Rough figures, taken from calculations and perturbed at random.

Approximate HSE predicts the metastable transition level ε(1+/0) measured down from the CBM for a vacancy on the Cd sublattice paired with the H interstitial in zinc-blende CdTe (F-43m, no. 216) to be about 1.2 eV.
In approximate HSE, the binding energy (energy released on pairing) for neutral defects associated with C on the Al site paired with Cl on the O site in alpha-Al2O3 (remark: C_Al–Cl_O can rearrange into a lower defect) is 5.41 eV.
Evaluating the n-type barrier height for ScNi2Ga on Ga2AsSb(110) (remark: this method failed its lab check) with approximate r2SCAN with HSE06 band edges gives -0.24 eV.
Result for TiW(111) (Fd-3m) [bcc (111)] on ZrTe5(010) (Cmcm), approximate r2SCAN+rVV10 level, work of separation: about 2.7 J/m².
The predicted GB segregation energy E_seg per defect for a Σ13(510) grain boundary in Cu with C in hole 2, using approximate LDA (VASP, on a learned potential's structure, mesh ang: 32), is about -0.54 eV.
Applied to In0.5Al0.5P on In0.5Ga0.5P(001) with Cu incorporated interstitially at the interface (at a coverage of 1.55 × 10¹⁴ atoms cm⁻²), approximate HSE gives the impurity energy difference (In0.5Al0.5P bulk minus In0.5Ga0.5P bulk) as about -0.10 eV.
For Ga- or In-site B at the In0.25Ga0.75N-on-GaN(0001) interface (at a coverage of 2.85 × 10¹⁴ atoms cm⁻²), approximate r²SCAN gives the change in band lineup (In0.25Ga0.75N minus GaN) as -0.15 eV.
The table lists the approximate r²SCAN migration barrier for 3D percolation for Hf diffusing interstitially in zinc-blende ZnSe (F-43m, no. 216, 4+ charge state) (remark: In r2SCAN a form with the displaced host atom further from the guest, or the host further rearranged, lies up to 0.1 eV below the lowest compact form) as 0.43 eV.
With the approximate r2SCAN+rVV10 functional, the work of separation for CuMnAs(100) (P4/nmm) on Tm2O2S(0001) (P-3m1) (remark: this method failed a lab check: work of separation) works out to 1.17 J/m².
Q: What is the approximate r²SCAN minimum energy found with respect to the nearest pair for charge -2 and defect–defect distance 3.89 Å for Al on the Si site paired with C on the N site in sinoite (Si2N2O)? A: about -0.92 eV.
Density functional theory with approximate HSE puts the migration barrier within the (0 0 1) plane for V_Si-mediated P_Si diffusion in 4H-SiC (P6_3mc, no. 186, 2- charge state, unpaired electrons: 1) at 4.0 eV.
Approximate r2SCAN with HSE06 band edges predicts the p-type barrier height for the Co/InGaP2(001) interface (remark: this method failed a lab check: a barrier's change between two contacts on one III–V crystal; this method failed a lab check: a barrier's change between two nitrides or other such compounds on Si or Ge) to be about 0.9 eV.
For La on the Hf site paired with Sc on the Hf site in o-HfO2 (Pca2_1, no. 29) (remark: the host may rearrange around La_Hf–Sc_Hf(+1); the host may rearrange around La_Hf(+1)), the binding energy (energy released on pairing) for La_Hf (q = +1) + Sc_Hf (q = 0) ⇌ (La_Hf–Sc_Hf) (q = +1) expected from approximate HSE is 0.8 eV.
